{"formula": "Ba₀.₅Pb₀.₅SnO₃/Ba₀.₅Sr₀.₅HfO₃ interface, pseudomorphic on SrHf₀.₇₅Ti₀.₂₅O₃(001)", "xc": "an ML model of a dielectric-dependent hybrid+SOC", "remark": "this method failed a lab check", "VBO (first layer − the second layer) [eV]": 0.43}